Surrogate-model predictions for known or invented materials (not simulated directly).

We ran ML-PBEsol on Eu2B2Ir3Rh3 (R3m) and found that its enthalpy of formation is -0.51 eV per atom.